A machine-learned model estimated all of the following values to approximate the stated functional; they are not calculations or measurements. Some random noise has been added.

ML-r2SCAN puts the interfacial dopant segregation energy for Mg on the Si sublattice at the boundary between Si(001) and a film of NbS (remark: an idealized interface) at -4.2 eV.
The short answer is that the ML-r2SCAN segregation energy (minimum dopant energy over interface sites minus its energy within the semiconductor) for Sb on a host lattice site at the interface between Rh and Ge(001) (remark: an idealized interface) is -1.1 eV.
The short answer is that the ML-r2SCAN dopant segregation energy (best interface site relative to the semiconductor interior, negative if the interface is preferred) for LaZn on Si(001) with the Cl_i defect at the interface (remark: an idealized interface) is -6.1 eV.
The ML-r2SCAN prediction for the segregation energy per dopant atom of amorphous Si0.7Ge0.3O2 on Si(001) with Al substituting for Si at the interface (remark: an idealized interface; a learned potential made the glass) is -2.5 eV.
Applied to In on a host lattice site at the interface between V and Si(110) (remark: an idealized interface), ML-r2SCAN gives the segregation energy (energy change on moving the dopant from inside the semiconductor to its most stable interface site) as about -1.4 eV.
The table lists the ML-r2SCAN segregation energy (final minus initial energy as the dopant leaves the semiconductor interior for the best interface site) for Ca on SiGe(110) with a single Fe interstitial at the interface (remark: an idealized interface) as -1.5 eV.
System: Sb occupying one Si site at the plane of contact between Ir (fcc) and Si(001) (remark: an idealized interface); functional: ML-r2SCAN; segregation energy (negative when the best interface site is more stable than a site inside the semiconductor): -1.7 eV.
If you need the segregation energy (dopant energy at the best interface site minus that inside the semiconductor) for B at an interstitial site where Ni2Ge (Co2Si type) meets Si(110) (remark: an idealized interface), ML-r2SCAN gives about -3.03 eV.
Method: ML-r2SCAN; property: dopant segregation energy (best interface site relative to the semiconductor interior, negative if the interface is preferred); structure: Sc at an interstitial site located at the Si(001)/Mo3Ge boundary (remark: an idealized interface); value: -3.0 eV.
The ML-r2SCAN functional places the segregation energy (energy change on moving the dopant from inside the semiconductor to its most stable interface site) for Sn on the Si sublattice at the interface of Si(001) with an overlayer of amorphous Y0.8Al0.2O1.5 (remark: an idealized interface; a learned potential made the glass) at -0.5 eV.
For the interface segregation energy of substitutional Zn on the Si site at the Sr/Si(110) interface (remark: an idealized interface), ML-r2SCAN yields -2.1 eV.
ML-r2SCAN predicts the best-site segregation energy (interface minus semiconductor interior) for In occupying one Si site where Lu5Si3 meets Si(001) (remark: an idealized interface) to be -1.7 eV.
When one S atom in place of a host Si atom sitting between the Rh film and the Si(111) surface (remark: an idealized interface) is treated with ML-r2SCAN, the segregation energy (dopant energy at the best interface site minus that inside the semiconductor) is -2.7 eV.
Applied to the Ru interstitial at the interface between TiGe2 and Si(111) (remark: an idealized interface), ML-r2SCAN gives the interfacial dopant segregation energy as about -1.9 eV.
